These calculated values have been blurred a little, so none is exact

approximate HSE06 hybrid DFT run on baddeleyite-type HfO₂, In_Hf–Si_Hf complex (remark: some electrons of In_Hf–Si_Hf(-2) may be the host's own) finished: pair binding energy for In_Hf′ + Si_Hf′ -> (In_Hf-Si_Hf)′′ (positive means attraction) = 0.17 eV